Machine-learning estimates for possibly hypothetical materials (not calculations)

When Ba2ScCu3O7 (Pmmm) is calculated with ML-r2SCAN+rVV10, the bulk modulus B is 137 GPa.
We ran ML-DFT (r2SCAN) on Sc3Au4Ir2 (I4/mmm) and found that its bulk modulus B is 155 GPa.
When Ca3Pd15Sn2 (P-6m2) is calculated with ML-DFT (r2SCAN), the bulk modulus B is 126 GPa.
When FrCrMo2O8 (P-3m1) is calculated with ML-r2SCAN+U, the bulk modulus B is 40 GPa.
When Na3Zr2Sc4Fe3O18 (Pnma) is calculated with ML-r2SCAN+rVV10, the bulk modulus B is 156 GPa.
We ran ML-r2SCAN+rVV10 on LaMg2Zn2BiO7 (P-1) and found that its bulk modulus B is 97 GPa.
When TaNbFe28Ge2 (P-6m2) is calculated with ML-DFT (r2SCAN), the bulk modulus B is 162 GPa.
When NiNbO4 (Cm) is calculated with ML-r2SCAN+U, the bulk modulus B is 154 GPa.
When Rb6Ba2Cd3CuAg3 (C222) is calculated with ML-r2SCAN+rVV10, the bulk modulus B is 11 GPa.
When Pd2TaGa (P4/mmm) is calculated with ML-DFT (r2SCAN), the bulk modulus B is 196 GPa.
When YMg16Zr3Au20 (P4/mmm) is calculated with ML-DFT (r2SCAN), the bulk modulus B is 99 GPa.
We ran ML-DFT (r2SCAN) on Ca2CdZnO4 (I-42m) and found that its bulk modulus B is 97 GPa.
We ran ML-DFT (PBEsol) on MgTiPd6 (I-4m2) and found that its bulk modulus B is 177 GPa.
We ran ML-r2SCAN+rVV10 on ordered Zn0.25Cd0.75Se (P-4m2) and found that its bulk modulus B is 57 GPa.
When UTaC2 (Pnma) is calculated with ML-DFT (r2SCAN), the bulk modulus B is 237 GPa.
We ran ML-DFT (r2SCAN) on AgScO2 (P-4m2) and found that its bulk modulus B is 114 GPa.
When Hf5InBW2 (C2/m) is calculated with ML-DFT (r2SCAN), the bulk modulus B is 145 GPa.
We ran ML-DFT (r2SCAN) on K2Sr(HF2)4 (P4/nnc) and found that its bulk modulus B is 31 GPa.
We ran ML-r2SCAN+D4 on NbSI2 (C2) and found that its bulk modulus B is 21 GPa.
When HfMg11Al (Immm) is calculated with ML-DFT (r2SCAN), the bulk modulus B is 47 GPa.
When Ba3Mn16Cu3Pd (I4mm) is calculated with ML-DFT (r2SCAN), the bulk modulus B is 49 GPa.
We ran ML-DFT (r2SCAN) on ZnSbBi (P21/c) and found that its bulk modulus B is 38 GPa.
We ran ML-DFT (r2SCAN) on Ca4La4AlCuAs8 (C2/m) and found that its bulk modulus B is 60 GPa.
When Ba2Ti3Al2SiNi2C2 (P-42m) is calculated with ML-DFT (r2SCAN), the bulk modulus B is 77 GPa.
We ran ML-r2SCAN+rVV10 on Al2GeTe2 (P-3m1) and found that its bulk modulus B is 29 GPa.
When Zr3H5O (P-3m1) is calculated with ML-DFT (r2SCAN), the bulk modulus B is 135 GPa.
We ran ML-r2SCAN+rVV10 on Ni7Ir16SbS32 (C2/m) and found that its bulk modulus B is 134 GPa.
We ran ML-DFT (r2SCAN) on Sc10C3Sb4 (I4/mmm) and found that its bulk modulus B is 93 GPa.
We ran ML-DFT (r2SCAN) on Al2BiO6 (P42/mnm) and found that its bulk modulus B is 194 GPa.
We ran ML-DFT (r2SCAN) on PbEu(OH)2Br2 (Cm) and found that its bulk modulus B is 29 GPa.
We ran ML-DFT (r2SCAN) on Cr6Sn3Se4O8 (Immm) and found that its bulk modulus B is 81 GPa.
We ran ML-DFT (r2SCAN) on Tm2HfS5 (Pnma) and found that its bulk modulus B is 95 GPa.